crystal, functional, remark, electron barrier from the first layer into the second [eV]
"junction between KNbO3 and BiScO3, strained to PrScO3 (001)", an ML model of a dielectric-dependent hybrid + SOC, this method failed a lab check, 1.20
β-Al0.75In0.25GaO3/β-Al1.25In0.25Ga0.5O3 on β-Al1.5Ga0.5O3(010), an ML model of a dielectric-dependent hybrid + SOC, this method failed a lab check, 0.25
"junction between PbHf0.75Sn0.25O3 and KNbO3, strained to YScO3 (001)", an ML model of a dielectric-dependent hybrid + SOC, this method failed a lab check, -1.01
"junction between PbTiO3 and Na0.5Ag0.5TaO3, strained to NaTaO3 (001)", an ML model of a dielectric-dependent hybrid + SOC, this method failed a lab check, 0.43
β-Al1.5In0.5O3/β-Al0.75In0.25GaO3 on β-Al0.75Ga1.25O3(001), an ML model of a dielectric-dependent hybrid + SOC, this method failed a lab check, -0.34
"junction between LaGaO3 and KTa0.25Nb0.75O3, strained to Ba0.5Pb0.5Zr0.5Ge0.5O3 (001)", an ML model of a dielectric-dependent hybrid + SOC, this method failed a lab check, -2.31
"junction between β-(Al0.75In0.25)2O3 and β-(In0.125Ga0.875)2O3, strained to β-Al0.25In0.25Ga1.5O3 (−201)", an ML model of a dielectric-dependent hybrid + SOC, this method failed a lab check, -1.03
"junction between β-Al0.25In0.25Ga1.5O3 and β-Al1.5In0.25Ga0.25O3, strained to β-Al0.25Ga1.75O3 (010)", an ML model of a dielectric-dependent hybrid + SOC, this method failed a lab check, 0.99